Approximate values from a learned model for known or invented materials (not first-principles results):

rhombohedral Bi2Mn2Gd2Se3O5(11-20) surface (R3)
functional: ML-r2SCAN
ionization potential (IP): 4.54 eV

rhombohedral PtBa4O6(11-20) surface (R-3c)
functional: ML-r2SCAN+rVV10
ionization potential (IP): 2.74 eV